Surrogate-model predictions

A F_i interstitial beside a Mg atom occupying a Ge site in zinc-blende SiGe (an ordered alloy) was studied in ML-estimated HSE06, where its binding energy in the neutral charge state equals 1.79 eV.
A nearest-neighbor pair of zinc on the magnesium site and lithium replacing a magnesium atom in rock-salt MgO was studied in ML-HSE06 (remark: shallow levels aren't counted), where its E_C − ε(+1/0) equals 6.12 eV.
Within estimated HSE06, interstitial Al with charge 0 in BN (hexagonal) is found to have a kinetic barrier to long-range diffusion of 0.37 eV.
The Al-on-Hf substitution immediately neighbouring substitutional Te on the O site in polar orthorhombic HfO2 was studied in ML-HSE06, where its complex binding energy, Al_Hf(-1) + Te_O(+2) → Al_Hf–Te_O(+1) equals 2.14 eV.
Within surrogate HSE06, the Ca_Al-C_i complex in α-Al2O3 is found to have a binding energy (positive if they attract) (Ca_Al(-1) + C_i(-2) → Ca_Al–C_i(-3)) of -0.25 eV.
Ga occupying one P site with an extra Cr atom between lattice sites as its nearest neighbour in zinc-blende InP (F-43m) was studied in ML-HSE06, where its binding energy (attraction positive) for Ga_P(-2) + Cr_i(+1) → Ga_P–Cr_i(-1) equals 1.1 eV.
The 1NN complex of Si on the Zn sublattice with Ti occupying one Zn site in wurtzite ZnO (P63mc) was studied in ML-HSE06, where its charge-neutral pair binding energy equals -0.46 eV.
Within ML-predicted HSE06, the nearest-neighbour configuration of an extra Cr atom between lattice sites and the K_i defect in Hf0.5Zr0.5O2 in hafnia's polar orthorhombic form, with Hf and Zr in alternate (001) planes is found to have an equilibrium binding energy at the conduction band's bottom of 0.26 eV.
As interstitial in the -1 charge state in BeO (P63mc) (wurtzite) was studied in ML-r2SCAN, where its migration barrier equals 1.35 eV.
Within ML-HSE06, Ca on Sn's site next to N on O's site in rutile SnO2 (remark: shallow levels aren't counted) is found to have a position of the +3/+2 level above the VBM of 1.19 eV.
Al on the Si sublattice as a nearest neighbour of the Al-on-Si substitution in 4H-SiC (P63mc) was studied in ML-predicted HSE06 (remark: shallow levels aren't counted), where its transition level above valence band (-1/-2) equals 0.83 eV.
The nearest-neighbour pair of Fe occupying one Ga site and substitutional Hf on the Ga site in β-Ga2O3 was studied in surrogate HSE06, where its defect-pair binding energy for Fe_Ga(-1) + Hf_Ga(+1) → Fe_Ga–Hf_Ga(0) equals 0.61 eV.
The interstitial Nb atom, q = +3 in BAs (F-43m) (zinc-blende) was studied in ML-estimated HSE06, where its hopping barrier for long-range diffusion equals 2.61 eV.
Within ML-predicted HSE06, a complex of Na substituting for Ge and P substituting for Ge in rutile GeO2 is found to have a binding energy with the Fermi level at the valence band's top of 0.57 eV.
Within ML-HSE06, the first-neighbour pair formed by an extra O atom between lattice sites and one Fe atom in an interstitial position in bixbyite In2O3 (Ia-3) is found to have an energy lowering upon pairing, Fe_i(+2) + O_i(0) → Fe_i–O_i(+2) of 0.6 eV.
Within ML-predicted HSE06, the first-neighbour pair formed by C substituting for Si and Ca occupying one Si site in β-Si3N4 (P63/m) (remark: shallow levels aren't counted) is found to have a +1/0 thermodynamic level (from VBM) of 0.64 eV.
The nearest-neighbour configuration of Mo occupying one Ca site and a single N atom replacing F in fluorite CaF2 was studied in estimated HSE06 (remark: shallow levels aren't counted), where its E(0/-1) − E_VBM equals 6.14 eV.
Interstitial N paired with a Na interstitial in diamond cubic Si was studied in surrogate HSE06, where its binding energy (positive if they attract) (N_i(+1) + Na_i(+1) → N_i–Na_i(+2)) equals 0.16 eV.
Within ML-HSE06, the vanadium interstitial paired with the Mn interstitial in wurtzite gallium nitride (P6_3mc, No. 186) is found to have a pairing energy (positive means attraction) for neutral pair from neutral constituents of 1.22 eV.
A complex of C substituting for Si and the Fe_i defect at nearest-neighbour separation in alpha-quartz SiO2 (P3221) was studied in ML-HSE06 (remark: shallow levels aren't counted), where its ε(+1/0) above the valence band maximum equals 4.32 eV.
A single H interstitial adjacent to a single Zn atom replacing Mo in 2H-MoS2 (P63/mmc) was studied in ML-HSE06, where its binding energy (positive if they attract) (Zn_Mo(-2) + H_i(0) → Zn_Mo–H_i(-2)) equals 1.36 eV.
Within surrogate HSE06, one Li atom in place of a host Y atom as a nearest neighbour of Na at an interstitial site in cubic Y2O3 (Ia-3) is found to have a binding energy with pair and constituents neutral of 5.35 eV.
Within estimated HSE06, Si in place of one P atom beside substitutional Hf on the Ga sublattice in 3C-GaP is found to have a pair binding energy at total charge 0 of 0.45 eV.
A defect pair of the vanadium interstitial and the K interstitial in monoclinic zirconia (P2_1/c) was studied in estimated HSE (remark: shallow levels aren't counted), where its (+2/+1) charge transition level above the VBM equals 3.87 eV.